Surrogate-model predictions (not simulated directly):

Compound & Space group & Theory & Estimated dE_g/d ln V [eV] \\
\hline
CeFeAsS$_{4}$ & I$\bar{4}$ & ML-r²SCAN & 0.67 \\
Si$_{4}$Sn(PO$_{4}$)$_{6}$ & R$\bar{3}$ & ML-r²SCAN & -3.84 \\